Predictions of a model fitted to DFT (not calculations):

According to ML-r2SCAN+rVV10, a bilayer of AuI (remark: this method failed a lab check) has a work of separation W_sep of 0.262 J m-2.